Ru(0001)/β-NaFeO2-type LiGaO$_{2}$(100) by ML-r²SCAN+rVV10 with HSE06 band edges => electron barrier 1.82 eV
InSb/Hg0.125Zn0.125Mg0.75Te on InAs0.3125Sb0.6875(001) by ML-HSE06+SOC (remark: this method failed a lab check) => hole barrier from the first layer into the second 1.20 eV
a-Te$_{0.66}$Ge$_{0.14}$Se$_{0.12}$Sb$_{0.08}$ by ML-r²SCAN+D3 (remark: a learned potential made the glass) => formation energy 0.03 eV/atom
Fe$_{3}$Ga$_{2}$Si (P-3m1, no. 164), (10-12) face by ML-r²SCAN => adsorption energy of H by r2SCAN -0.43 eV
Mn in Pt at 400 K by ML-r²SCAN => free energy of segregation to grain boundaries 0.07 eV
SrS$_{2}$(100)/NiSi$_{2}$(110) by ML-r²SCAN+rVV10 (remark: this method failed a lab check) => work of separation 1.10 J/m²
crystalline MoWC$_{2}$/Al$_{2}$O$_{3}$ stack by ML-r²SCAN (remark: a learned potential made the glass) => unrelaxed work of separation 0.96 J/m²
RhHf on amorphous Al2O3 by ML-r²SCAN (remark: a learned potential made the glass) => unrelaxed work of separation 2.94 J/m²